ML estimates for real and hypothetical materials:

Within ML-r²SCAN, Ga3Fe2Si4Pt9 (Cmcm) is found to have an inverse volume compressibility of 188 GPa.
Within ML-r²SCAN, La2AgSe (Cmcm) is found to have a smallest intraband plasma frequency of 1.75 eV.
Within ML-r²SCAN, SrMg₃Zn (I4/mcm, tetragonal) is found to have a width of the hyperbolic region of 0.000 eV.
NaAg2NpCl6 (R3) was studied in ML-r²SCAN, where its separation between the lowest conduction band and the next one of the same spin equals 0.03 eV.